Learned estimates of DFT results for real and hypothetical materials (not calculations):

Ca6CrFeO9 (P-1) | ML-r2SCAN+U and HSE06 | static permittivity 15.2
tetragonal BeSrF4 (I41md) | ML-r2SCAN+U and HSE06 | static permittivity 6.9
tetragonal LaCuOTe (P4/nmm) | ML-r2SCAN meta-GGA | static permittivity 19.0
monoclinic CaLaMnWO6 (Pc) | ML-r2SCAN+U and HSE06 | static permittivity 24.6
cubic AgCo4GaS8 (F-43m) | ML-r2SCAN meta-GGA | static permittivity 13.3
orthorhombic PtGeS (Pca21) | ML-r2SCAN and r2SCAN+rVV10 | static permittivity 20.3
monoclinic CoAl2O4 (P21/m) | ML-r2SCANh | static permittivity 10.0
triclinic PtSiO4 (P-1) | ML-r2SCAN and HSE06 | static permittivity 7.0
orthorhombic Na2FeS2 (Ibam) | ML-HSE06 hybrid DFT | static permittivity 9.8
monoclinic Ge2Si2O7 (C2/c) | ML-r2SCAN meta-GGA | static permittivity 5.86
rhombohedral Cs3Er2Br9 (R-3c) | ML-r2SCAN and r2SCAN+rVV10 | static permittivity 6.8
monoclinic KCr3O8 (C2/m) | ML-r2SCAN+U, with HSE06's ε∞ | static permittivity 7.4
SrGa2TiN4 (P3121) | ML-r2SCAN meta-GGA | static permittivity 14.5
AgH3B5O3S (P-1) | ML-r2SCAN meta-GGA | static permittivity 4.87
Mg6HfO8 (Fm-3m) | ML-r2SCAN meta-GGA | static permittivity 11.2
orthorhombic Pb2Nb2O7 (Cmc21) | ML-r2SCAN meta-GGA | static permittivity 89